Calculated results with some random noise added

monoclinic HfO2, complex of lutetium on the hafnium site and interstitial lithium by approximate HSE06 → E(+1/0) − E_VBM 0.33 eV
alpha-Al2O3, Zn substituting for Al and C substituting for Al on neighbouring sites by approximate HSE06 → transition level for +2/+1 relative to the VBM 0.37 eV